Estimates, from a fitted model

Columns: ML-estimated band gap E_g [eV]; ML-estimated Debye temperature Θ_D [kelvins]; ML-estimated enthalpy of formation ΔH_f [eV atom⁻¹]; ML-estimated volume per atom [Å³]; ML-estimated CTE [ppm/K]
orthorhombic BrCsO<sub>2</sub> (Imm2, #44) 3.3, 150, -0.8, 24, 41.9
SmMgPO 2.2, 420, -2.4, 17.9, 10.1
PdHgSe<sub>0.4</sub>S<sub>1.6</sub> 1.2, 170, -0.31, 21, 11.9
K<sub>3</sub>Sb<sub>0.2</sub>As<sub>0.8</sub> 0.9, 190, -0.49, 38, 38.2
monoclinic Cd<sub>3</sub>Bi<sub>2</sub>(SeBr<sub>4</sub>)<sub>2</sub> (C2/m, #12) 2.4, 140, -0.8, 30, 24.3
Mn<sub>3</sub>S<sub>3</sub>BrO<sub>8</sub> 4.5, 330, -1.6, 15.1, 13.8
K<sub>0.9</sub>Na<sub>0.1</sub>H<sub>2</sub>PO<sub>4</sub> 7.2, 360, -2.0, 12.1, 27.8
Sn2Te0.05W0.95O5 2.6, 230, -1.8, 16.7, 16.2